# Neural-network predictions for materials that may not exist

compound	space group	method	result
tetragonal MnSn2O6	P4_2/mnm, #136	ML-r2SCAN+U	energy offset ΔE to the next same-spin valence band 0.215 eV
orthorhombic SrPbSiO4	P2_12_12_1, #19	ML-r2SCAN	maximum shear piezoelectric coefficient d 7.6 pC/N
monoclinic Hf5Re2O14	P2_1/c, #14	ML-r2SCAN	elastic modulus 276 GPa
orthorhombic Ba5Zr7	Pmm2, #25	ML-r2SCAN	density ρ 4.99 g/cm³